| crystal | space group | system | theory | remark | result |
|---|---|---|---|---|---|
| Y$_3$HoO$_6$ | Ia$\bar{3}$, No. 206 | O self-interstitial | ML-r2SCAN with HSE06 band edges | further charges may be stable; 4f levels left out | (+/0) defect level above the top of the valence band 0.72 eV |
| HfGa$_3$/GaP(100) interface | - | - | ML-DFT (r2SCAN) | - | interfacial energy per unit area (γ$_{int}$) 0.90 J/m² |